Surrogate-model predictions:

ML-r2SCAN with spin–orbit coupling run on Sr3Os2O10 in C2/m finished: valence spin splitting coefficient α = 0.000 eV Å
ML-r2SCAN with spin–orbit coupling run on Li2CdHgBiBrO4 in #10 finished: valence spin splitting coefficient α = 0.000 eV Å
ML-r2SCAN with spin–orbit coupling run on C14H26HgI2O14Mo2 in #2 finished: valence spin splitting coefficient α = 0.000 eV Å
ML-r2SCAN with spin–orbit coupling run on YSb3O6 in #11 finished: valence spin splitting coefficient α = 0.000 eV Å
ML-r2SCAN with spin–orbit coupling run on scandium niobate in #88 finished: valence spin splitting coefficient α = 0.000 eV Å
ML-r2SCAN with spin–orbit coupling run on AgBiO(SeO4) in C2/c finished: valence spin splitting coefficient α = 0.000 eV Å
ML-r2SCAN with spin–orbit coupling run on Cs6Ti5N12O43 in #25 finished: valence spin splitting coefficient α = 0.048 eV Å
ML-r2SCAN with spin–orbit coupling run on Ba2LaInTe5 in Cmc21 finished: valence spin splitting coefficient α = 0.173 eV Å